ML estimates for materials that may not exist

When CsNaY2O4 (Cmcm, No. 63) is calculated with ML-r²SCAN with spin–orbit coupling, the CB spin-splitting coefficient α is 0.0000 eV Å.
We ran ML-r²SCAN with spin–orbit coupling on C12H14Br6N2 (P-1, No. 2) and found that its CB spin-splitting coefficient α is 0.0000 eV Å.
When FrSb2S4 (P-1) is calculated with ML-r²SCAN with spin–orbit coupling, the CB spin-splitting coefficient α is 0.0000 eV Å.
When Ba3Bi2Se6 (R-3m, No. 166) is calculated with ML-r²SCAN with spin–orbit coupling, the CB spin-splitting coefficient α is 0.0000 eV Å.
When SrLa2Se4 (Fd-3m, No. 227) is calculated with ML-r²SCAN with spin–orbit coupling, the CB spin-splitting coefficient α is 0.0000 eV Å.
We ran ML-r²SCAN with spin–orbit coupling on B2SeS2 (P2_1/c, No. 14) and found that its CB spin-splitting coefficient α is 0.0000 eV Å.
We ran ML-r²SCAN with spin–orbit coupling on InGaBr3Cl3 (Imm2) and found that its CB spin-splitting coefficient α is 0.0859 eV Å.
When Bi4As16Se4O43 (R-3m, No. 166) is calculated with ML-r²SCAN with spin–orbit coupling, the CB spin-splitting coefficient α is 0.0000 eV Å.
When TlCeLiS3 (P-4, No. 81) is calculated with ML-r²SCAN with spin–orbit coupling, the CB spin-splitting coefficient α is 0.1384 eV Å.
When MgIr2S4 (Fd-3m, No. 227) is calculated with ML-r²SCAN with spin–orbit coupling, the CB spin-splitting coefficient α is 0.0000 eV Å.
When ScSb3Te6 (P2_1/m, No. 11) is calculated with ML-r²SCAN with spin–orbit coupling, the CB spin-splitting coefficient α is 0.0000 eV Å.
When arsenic(V) fluoride (AsF5) (P4/n, No. 85) is calculated with ML-r²SCAN with spin–orbit coupling, the CB spin-splitting coefficient α is 0.0000 eV Å.
We ran ML-r²SCAN with spin–orbit coupling on Bi4TaO8Br (Pbcn) and found that its CB spin-splitting coefficient α is 0.0000 eV Å.
When Ca2PbBr6 (P6_3mc, No. 186) is calculated with ML-r²SCAN with spin–orbit coupling, the CB spin-splitting coefficient α is 0.5059 eV Å.
When C2H6AgO2PS2 (P-1) is calculated with ML-r²SCAN with spin–orbit coupling, the CB spin-splitting coefficient α is 0.0000 eV Å.
When K3VOS3 (Pnma, No. 62) is calculated with ML-r²SCAN with spin–orbit coupling, the CB spin-splitting coefficient α is 0.0000 eV Å.
When ThZrH4Br2F2 (C2, No. 5) is calculated with ML-r²SCAN with spin–orbit coupling, the CB spin-splitting coefficient α is 0.1548 eV Å.
When germanium diphosphide (GeP2) (Pnma, No. 62) is calculated with ML-r²SCAN with spin–orbit coupling, the CB spin-splitting coefficient α is 0.0000 eV Å.
We ran ML-r²SCAN with spin–orbit coupling on LiAgAt2 (P3m1, No. 156) and found that its CB spin-splitting coefficient α is 0.4231 eV Å.
We ran ML-r²SCAN with spin–orbit coupling on KCO (I4/mmm) and found that its CB spin-splitting coefficient α is 0.0000 eV Å.
We ran ML-r²SCAN with spin–orbit coupling on AmBiO3 (P-31m, No. 162) and found that its CB spin-splitting coefficient α is 0.0000 eV Å.
We ran ML-r²SCAN with spin–orbit coupling on Cs2AgTlCl6 (Fm-3m, No. 225) and found that its CB spin-splitting coefficient α is 0.0000 eV Å.
We ran ML-r²SCAN with spin–orbit coupling on Na3TeF7 (Cmc21) and found that its CB spin-splitting coefficient α is 0.1524 eV Å.
When Ba7MgNb4N12 (P-1, No. 2) is calculated with ML-r²SCAN with spin–orbit coupling, the CB spin-splitting coefficient α is 0.0000 eV Å.
We ran ML-r²SCAN with spin–orbit coupling on Na2CaBeP2 (Ibam, No. 72) and found that its CB spin-splitting coefficient α is 0.0000 eV Å.
When Cd5(PO4)3I (P6_3/m, No. 176) is calculated with ML-r²SCAN with spin–orbit coupling, the CB spin-splitting coefficient α is 0.0000 eV Å.
When ZnCr2ZrSe6 (I4_1/amd, No. 141) is calculated with ML-r²SCAN with spin–orbit coupling, the CB spin-splitting coefficient α is 0.0000 eV Å.
We ran ML-r²SCAN with spin–orbit coupling on Sr2Zn3N2O2 (I4/mmm) and found that its CB spin-splitting coefficient α is 0.0000 eV Å.
When potassium hexafluoroplumbate(IV) (K2PbF6) (P-3m1, No. 164) is calculated with ML-r²SCAN with spin–orbit coupling, the CB spin-splitting coefficient α is 0.0000 eV Å.
When Ga27Sb25N2 (P1, No. 1) is calculated with ML-r²SCAN with spin–orbit coupling, the CB spin-splitting coefficient α is 0.3209 eV Å.
When Ga2SnF8 (P-3m1, No. 164) is calculated with ML-r²SCAN with spin–orbit coupling, the CB spin-splitting coefficient α is 0.0000 eV Å.
When SrCa2NiGeO7 (P-1, No. 2) is calculated with ML-r²SCAN with spin–orbit coupling, the CB spin-splitting coefficient α is 0.0000 eV Å.